Estimates for ideal, clean interfaces

Q: What does ML-estimated r2SCAN+rVV10 give for a film of Cmcm Nb2B3(010) on R-3c TeO3(01-12) (remark: this method failed a lab check: work of separation)?
A: The work of separation is 6.72 J/m².

Task: estimate the ML-estimated r2SCAN+rVV10 result for a film of P6_3/mmc Mg(10-10) on Fddd TiGe2(111).
Answer: work of separation 1.54 J/m²

Task: estimate the ML-estimated r2SCAN+rVV10 result for a film of Pm-3m BaNbO3(111) on Im-3m W(111).
Answer: work of separation 2.94 J/m²

Q: What does ML-estimated r2SCAN+rVV10 give for a film of F-43m BP(111)B on F-43m GaN(111)A?
A: The work of separation is 4.86 J/m².